According to ML-HSE06, on the structure from r2SCAN, Ca7V3Bi3Cl2O22 (Cmc21) has an electronic permittivity in HSE06 of 3.47. According to ML-HSE06, Sr5Nb4O15 (P-3m1) has an electronic permittivity of 4.27. At the ML-r2SCAN and r2SCAN+rVV10 level, MnMo2Se2S4 (P3m1) shows an electronic permittivity of 14.1. According to ML-r²SCAN, Tl8SrPb3Cl16 (C2/m, monoclinic) has an electronic permittivity by r2SCAN of 3.83. According to ML-HSE06, Zn5In2S8 (C2, monoclinic) has an electronic permittivity of 5.33. According to ML-HSE06, InScW2O8 (R3, rhombohedral) has an electronic permittivity of 3.96. At the ML-r²SCAN level, Ga3Sn3BN8 (P4/m, tetragonal) shows an electronic permittivity by r2SCAN of 5.95. According to ML-r2SCAN+U+rVV10 and HSE06, Ca(H2TeO4)2(HTeO4)2 (P21/c, monoclinic) has an electronic permittivity of 3.34. At the ML-HSE06 level, thallium hexafluorophosphate (TlPF6) (Fm-3m, cubic) shows an electronic permittivity of 2.02. At the ML-HSE06 level, beryllium polonide (BePo) (P63mc, hexagonal) shows an electronic permittivity of 8.2. At the ML-HSE06 level, Sr3IO6 (R-3, rhombohedral) shows an electronic permittivity of 3.27. At the ML-r²SCAN level, NaAgTa2O6 (C2/m) shows an electronic permittivity by r2SCAN of 4.15. At the ML-r2SCAN and r2SCAN+rVV10 level, YInTeS (P21, monoclinic) shows an electronic permittivity of 10.3. According to ML-HSE06, on the structure from r2SCAN, Mg4NbAsP2O14 (Pm, monoclinic) has an electronic permittivity in HSE06 of 2.86. At the ML-r2SCANh level, Li3BaP2 (P21/c, monoclinic) shows an electronic permittivity of 6.98. According to ML-r²SCAN, TeS2O8 (P-1) has an electronic permittivity by r2SCAN of 3.27. At the ML-PBEsol+U, on the structure from r2SCAN+U level, Mg15CrO16 (P-4m2, tetragonal) shows an electronic permittivity of 3.30. According to ML-r²SCAN, CsHfF5 (Fm-3m, cubic) has an electronic permittivity by r2SCAN of 2.11. According to ML-r²SCAN, ordered Ba0.25Sr0.75S (Cmmm, orthorhombic) has an electronic permittivity by r2SCAN of 4.33. According to ML-HSE06, Ag2CaGeO4 (I-4) has an electronic permittivity of 3.57. According to ML-r²SCAN, KH3As4O12 (P1) has an electronic permittivity of 2.80. At the ML-HSE06 level, RbF·2H2O (Pmc21, orthorhombic) shows an electronic permittivity of 1.95. At the ML-HSE06 level, YCuMgAs2 (P3m1) shows an electronic permittivity of 11.7. According to ML-r2SCAN+U and HSE06, Gd2TiV6O15 (Pc) has an electronic permittivity of 5.66. At the ML-PBEsol+U level, Ba2FeNbO6 (P-3m1) shows an electronic permittivity of 5.99. At the ML-HSE06 level, Ag2CdSiSe2S2 (Fmm2, orthorhombic) shows an electronic permittivity of 5.96. At the ML-r²SCAN level, Be2CdS3 (Fdd2, orthorhombic) shows an electronic permittivity by r2SCAN of 5.24. At the ML-r²SCAN level, Cs2NaZrTeI5 (I4) shows an electronic permittivity by r2SCAN of 4.27. At the ML-r²SCAN level, Li2MgSiSe4 (I-4, tetragonal) shows an electronic permittivity of 4.52. At the ML-HSE06 level, Ba3CaU2O9 (P-3m1, trigonal) shows an electronic permittivity of 3.97. According to ML-r2SCAN and HSE06, LiSb2(PO4)3 (P21/c, monoclinic) has an electronic permittivity of 3.00. At the ML-HSE06 level, Hg3Ga3TaSi2O14 (Fddd, orthorhombic) shows an electronic permittivity of 3.84.